Output of a DFT surrogate for materials that may not exist (not calculations).

Q: What does ML-RPBE give for the (1 0 0) face of monoclinic In₄Cr₂O₉ (C2/m)?
A: The E_ad of H using RPBE is 0.01 eV.

Task: estimate the ML-DFT (r2SCAN) result for monoclinic Ra₂SiMo₈O₂₈ (P2₁/c).
Answer: hole effective mass m_h* 9.4 m_e